# Output of a DFT surrogate for known or invented materials (not calculations)

[ML-r2SCAN+U] SrCaTi3S4O4 [P63/m], at 300 K: lattice thermal conductivity = 2.2 W/(m K)
[ML-DFT-r2SCAN] monoclinic MnSe₅Zn₄ [Cm], at a temperature of 300 K: lattice thermal conductivity = 12 W/(m K)
[ML-r2SCAN+U] triclinic F₂Mg₂O₇P₂Zn [P-1], at a temperature of 300 K: lattice thermal conductivity = 5 W/(m K)
[ML-DFT-r2SCAN] orthorhombic Al₄CaO₈Sr [Imm2], at a temperature of 300 K: lattice thermal conductivity = 3.3 W/(m K)
[ML-DFT-r2SCAN] cubic AlGa₃P₄ [P-43m], at a temperature of 300 K: lattice thermal conductivity = 60 W/(m K)
[ML-r2SCAN+rVV10] tetragonal AgSiTe₂ [P4₃2₁2], at a temperature of 300 K: lattice thermal conductivity = 0.6 W/(m K)
[ML-DFT-r2SCAN] tetragonal Ga₃N₇Ra₃Se₂ [I4/mmm], at a temperature of 300 K: lattice thermal conductivity = 2.6 W/(m K)
[ML-DFT-r2SCAN] ThAg2As2 [P-3m1], at 300 K: lattice thermal conductivity = 2.1 W/(m K)
[ML-r2SCAN+U] orthorhombic As₂FeNb₂O₉ [Pnma], at a temperature of 300 K: lattice thermal conductivity = 2.2 W/(m K)
[ML-r2SCAN+rVV10] Rb3Y2Br9 [R-3c], at 300 K: lattice thermal conductivity = 0.4 W/(m K)
[ML-DFT-r2SCAN] triclinic BaCdLaNbO₆ [P1], at a temperature of 300 K: lattice thermal conductivity = 2.0 W/(m K)
[ML-DFT-r2SCAN] Mg2Te3O8 [C2/c], at 300 K: lattice thermal conductivity = 3.0 W/(m K)